Predictions of a model fitted to DFT for possibly hypothetical materials (not first-principles results)

Compound & Symmetry & Functional & Modulus of rigidity (G) [GPa] \\
\hline
NaAsWO6 & P42nm & ML-r2SCAN+rVV10 & 97 \\